# ML estimates

Calculations on VFeRuIr (space group Pmmm) with ML-r2SCAN meta-GGA yield a plasma frequency ω<sub>p</sub> of 4.79 eV.

Calculations on Nd(HCO2)3 (space group R3m) with ML-r2SCAN meta-GGA yield a low-frequency dielectric constant of 7.0.

With ML-r2SCAN meta-GGA, we obtain for Y<sub>2</sub>SiSnIrRh (space group Ibam) a plasma frequency ω<sub>p</sub> of 2.81 eV.

With ML-r2SCAN+rVV10, we obtain for amorphous Ti59Mg27Ba14 oxide (remark: a learned potential made the glass) a mass density of 4.05 g/cm³.

Calculations on CsCu<sub>2</sub>Au<sub>2</sub>F<sub>14</sub> (space group P-1) with ML-r2SCAN and HSE06 yield a low-frequency dielectric constant of 6.20.

With ML-r2SCAN+rVV10 with HSE06 band edges, we obtain for an As<sub>Se</sub> center in BaVSe<sub>4</sub> (space group P1) (in the growth that favours it most) (remark: further charges may be stable) an energy of defect formation with the Fermi level at the gap centre of 0.96 eV.

Calculations on Mn<sub>5</sub>NiRh<sub>4</sub> (space group P-3m1) with ML-r2SCAN meta-GGA yield a K<sub>0</sub> of 173 GPa.

With ML-r2SCAN+rVV10 with HSE06 band edges, we obtain for the cubic PrN (100)/pyrochlore La<sub>2</sub>Zr<sub>2</sub>O<sub>7</sub> (110) interface (remark: 4f levels left out) a VBM of the film relative to the substrate of 2.85 eV.

Calculations on monolayer MoSe2 on Pt(111) with ML-r2SCAN+rVV10 with HSE06 band edges (remark: this method failed a lab check) yield a φ<sub>Bn</sub> of 1.02 eV.

With ML-HSE06 hybrid DFT, we obtain for Sc<sub>2</sub>MgIrO<sub>6</sub> (space group P2<sub>1</sub>/c) a high-frequency dielectric constant of 5.12.

With ML-HSE06 hybrid DFT, we obtain for AgZnAlO3 (space group P1) a heat of formation of -1.82 eV/atom.

With ML-r2SCAN meta-GGA, we obtain for a C<sub>49</sub>-TiSi<sub>2</sub>/CdZnTe<sub>2</sub> (001) stack a specific interface energy γ<sub>i</sub> of 0.79 J/m².

With ML-r2SCAN with HSE06 band edges, we obtain for Ta2Si on SiGe(110) (remark: this method failed a lab check) a φ<sub>Bn</sub> of 0.59 eV.

With ML-r2SCAN with HSE06 band edges, we obtain for a TiPt<sub>8</sub>/Ge (110) stack (remark: this method failed a lab check) a φ<sub>Bn</sub> of 0.63 eV.

With ML-r2SCAN+rVV10, we obtain for the Sb<sub>4</sub>Te<sub>3</sub>Se<sub>3</sub> bilayer (remark: this method failed a lab check) a work of separation of 0.310 J/m².

With ML-r2SCAN+rVV10 with HSE06 band edges, we obtain for the double perovskite Ca<sub>3</sub>WO<sub>6</sub> (10-1)/tetragonal InGaP<sub>2</sub> (112) [zincblende (110)] interface a VBM of the film relative to the substrate of -3.01 eV.

Calculations on the Al<sub>0.8125</sub>Ga<sub>0.1875</sub>P<sub>0.8125</sub>Sb<sub>0.1875</sub>/Hg<sub>0.125</sub>Zn<sub>0.875</sub>Se<sub>0.3125</sub>Te<sub>0.6875</sub> heterojunction on a (001) Al<sub>0.625</sub>Ga<sub>0.375</sub>As substrate with ML-HSE06 + spin-orbit coupling (remark: this method failed a lab check) yield a VBM of the first layer relative to the second layer of -0.46 eV.

With ML-HSE06 hybrid DFT, we obtain for a-As<sub>24</sub>Ge<sub>22</sub>Sb<sub>16</sub>Se<sub>10</sub>Te<sub>28</sub> (remark: a learned potential made the glass) an estimated E<sub>g</sub> (without band tails) of 1.37 eV.

With ML-r2SCAN+U, we obtain for SrSc3(P2S7)2 (space group P21/c) a modulus of elasticity in shear of 18.6 GPa.

With ML-r2SCAN meta-GGA, we obtain for OCo2B2 (space group I4/mmm) a modulus of elasticity in shear of 91 GPa.

With ML-r2SCAN+rVV10 with HSE06 band edges, we obtain for fcc Al (111)/cubic Gd<sub>2</sub>O<sub>3</sub> (110) (remark: this method failed a lab check; 4f levels left out) a φ<sub>Bn</sub> of 1.13 eV.

With ML-r2SCAN meta-GGA, we obtain for amorphous Hf80Si14Sr6 oxynitride with 6% N (remark: a learned potential made the glass) a static dielectric constant ε<sub>0</sub> of 16.4.

Calculations on hexagonal PtSn (10-11) on tetragonal AlInAs<sub>2</sub> (001) [zincblende (100)] with ML-r2SCAN+rVV10 (remark: this method failed a lab check) yield a work of separation of 1.62 J/m².

With ML-r2SCAN+rVV10, we obtain for the (021) surface plane of RbBiTe<sub>2</sub> (space group Cm) an ionisation energy of 4.55 eV.